Machine-learning estimates, not calculations

| formula | theory | remark | ideal work of separation [J/m²] |
|---|---|---|---|
| hexagonal chromium aluminum carbide (0001) on Chevrel-phase Mo3Te4(11-20) | ML-estimated r²SCAN+rVV10 | - | 2.29 |
| Fe2P-type palladium silicide (11−21)–CuPd(110) interface | ML-estimated r²SCAN+rVV10 | this method has passed no lab check, and failed one on pairs that react | 3.25 |
| antifluorite beryllium carbide (111) on tetragonal Th2N2Te(103) | ML-estimated r²SCAN+rVV10 | - | 1.01 |
| Pm-3m ThRh3(111) on P-421m AgYTe2(001) | ML-estimated r²SCAN+rVV10 | this method failed a lab check: work of separation | 1.89 |
| orthorhombic perovskite-type calcium titanate (001)–copper(001) interface | ML-estimated r²SCAN+rVV10 | this method failed a lab check: a work of adhesion's change between two substrates | 0.97 |
| cubic ErNiSb(110) on cubic gallium antimonide (100) | ML-estimated r²SCAN+rVV10 | - | 1.49 |
| tetragonal molybdenum dioxide (001) on tetragonal VNi3(001) | ML-estimated r²SCAN+rVV10 | - | 3.91 |
| MAX-phase Ti2GaN(0001) on cubic rubidium chloride (110) | ML-estimated r²SCAN+rVV10 | this method failed a lab check: work of separation | 0.45 |
| R-3c InF3(10-14) on C2/m SrBi2O4(100) | ML-estimated r²SCAN+rVV10 | - | 0.41 |
| orthorhombic iridium monosilicide (011) on tetragonal iron palladium (101) | ML-estimated r²SCAN+rVV10 | - | 3.11 |
| I4/m Ti5Te4(110) on I4/mmm NbPd3(112) | ML-estimated r²SCAN+rVV10 | - | 1.94 |
| fcc platinum(110) on triclinic calcium pyrovanadate (001) | ML-estimated r²SCAN+rVV10 | this method failed a lab check: work of separation | 1.26 |